## K3Cu3P2 (R-3m)
ML-DFT-r2SCAN results
mean longitudinal optical phonon energy: 17.9 meV

## Ti2ZrS (No. 63)
ML-DFT-r2SCAN results
max. plasma freq.: 2.99 eV

## Ba2NiH4 (Pnma)
ML-DFT-r2SCAN results
lattice contribution to the permittivity ε_latt: 9.4

## Hf3Tc2Au (No. 123)
ML-DFT-r2SCAN results
max. plasma freq.: 4.79 eV

## Mg4V3O7 (No. 148)
ML-r²SCAN+U results
energy of the lowest non-ferromagnetic order relative to the ferromagnetic state: -253 meV per magnetic atom

## Ta3Fe4MoO16 (No. 2)
ML-r²SCAN+U results
electron mass parallel to the c-axis: 6.3 mₑ

## Na3Ru2Br9 (No. 194)
ML-r²SCAN+rVV10 results
phonon band center: 132 cm⁻¹

## Sc2Mg4RhPd (No. 38)
ML-DFT-r2SCAN results
negative ratio of transverse to axial strain: 0.346

## MgPt9Al2 (No. 123)
ML-DFT-r2SCAN results
Young's modulus (Y): 249 GPa

## MgInSi2Au16 (No. 87)
ML-DFT-r2SCAN results
volume per atom: 17.9 Å³ per atom

## NiPS3(001) (C2/m)/ZrCl2(0001) (R3m)
ML-r²SCAN+rVV10 results
d_min (film–substrate): 3.55 Å